Surrogate-model predictions

{"formula": "4H-silicon carbide", "sg": "#186", "case": "vacancy-mediated vanadium diffusion on the silicon sublattice, q = 0", "xc": "estimated HSE06", "migration barrier [eV]": 5.5}